crystal	space group	functional	wavelength of the reflectance dip [nm]
orthorhombic Y2LaRh2	Immm	ML-DFT (r2SCAN)	536
cubic Zr2RuPt	Fm-3m	ML-DFT (r2SCAN)	503
tetragonal Y2Ga9Sn	P4/mmm	ML-DFT (r2SCAN)	566
orthorhombic PtSn2Ge	Cmcm	ML-DFT (r2SCAN)	540
rhombohedral La4Zn5NiIr2Pt2	R-3m	ML-DFT (r2SCAN)	512
orthorhombic ordered BaTiSe0.75S2.25	Cmc2_1	ML-r2SCAN+rVV10	454
cubic Pd4Pt7Sb6	Im-3m	ML-DFT (r2SCAN)	475
tetragonal Ru4YSn6	I-42m	ML-DFT (r2SCAN)	592
tetragonal ordered Zr0.75Ti0.25Mg	P4/mmm	ML-DFT (r2SCAN)	486
Ca2Mg4Ga3Al	Cmm2	ML-DFT (r2SCAN)	511
La3ScP5	P63/mcm	ML-DFT (r2SCAN)	574
Sr2PdAl7	P-4m2	ML-DFT (r2SCAN)	608